Estimated by a model fitted to DFT

rock-salt MgO, nearest-neighbor pair of interstitial C and Cu at a Mg site | ML-estimated HSE06 | reaction energy gain for Cu_Mg(0) + C_i(+2) → Cu_Mg–C_i(+2): 1.22 eV